Estimated by a model fitted to DFT

ML-r2SCAN+rVV10 run on Pm-3m SmRh(111) on P63/mmc Sr(10-10) finished: work per unit area to separate the interface into two free surfaces = 2.01 J/m2
ML-r2SCAN+rVV10 run on hexagonal WC(10-10) grown on orthorhombic antiperovskite Sr3SiO(010) (remark: this method failed a lab check: work of separation) finished: work per unit area to separate the interface into two free surfaces = 1.66 J/m2
ML-r2SCAN+rVV10 run on orthorhombic BaZnOS(010) grown on γ-Li3PO4(101) finished: work per unit area to separate the interface into two free surfaces = 0.55 J/m2
ML-r2SCAN+rVV10 run on α-Ga(111) grown on hexagonal Ru(10-11) finished: work per unit area to separate the interface into two free surfaces = 4.03 J/m2
ML-r2SCAN+rVV10 run on fcc Au(100) grown on orthorhombic Nb5B6(010) finished: work per unit area to separate the interface into two free surfaces = 3.74 J/m2
ML-r2SCAN+rVV10 run on cubic K2SiF6(111) grown on cubic NaCl(100) finished: work per unit area to separate the interface into two free surfaces = 0.21 J/m2
ML-r2SCAN+rVV10 run on orthorhombic YF3(010) grown on tetragonal CdZnTe2(112) [zincblende (110)] finished: work per unit area to separate the interface into two free surfaces = 0.32 J/m2
ML-r2SCAN+rVV10 run on MAX-phase V2GaC(0001) grown on cubic MgPd(111) finished: work per unit area to separate the interface into two free surfaces = 3.61 J/m2
ML-r2SCAN+rVV10 run on C2221 Y3TaO7(100) on F-43m CuI(110) finished: work per unit area to separate the interface into two free surfaces = 0.62 J/m2
ML-r2SCAN+rVV10 run on bcc K(110) grown on cubic LaMg2(110) finished: work per unit area to separate the interface into two free surfaces = 0.64 J/m2
ML-r2SCAN+rVV10 run on rutile IrO2(110) grown on cubic ScAl3(110) finished: work per unit area to separate the interface into two free surfaces = 4.04 J/m2
ML-r2SCAN+rVV10 run on tetragonal K2MgH4(001) grown on tetragonal PrOI(001) finished: work per unit area to separate the interface into two free surfaces = 0.14 J/m2